Estimated by a model fitted to DFT

- Fm-3m GdSb(100)/Fm-3m MgO(100) interface: ML-r²SCAN+rVV10 (remark: this method failed a lab check: work of separation) ideal work of separation (W_sep) 0.74 J m-2